Neural-network predictions for possibly hypothetical materials:

In on Mn's site in Dy2MnHg2Te3Se3 (space group Imm2) was studied in ML-r2SCAN+rVV10 with HSE06 band edges (remark: further charges may be stable; 4f levels left out), where its charge-state transition level (+1/0) referenced to the VBM equals 1.14 eV. Within ML-DFT-HSE06, a substitutional Cl impurity at the O site in BaMg3(CO3)4 (space group No. 155) (remark: further charges may be stable) is found to have a charge-state transition level (+1/0) referenced to the VBM of 4.10 eV.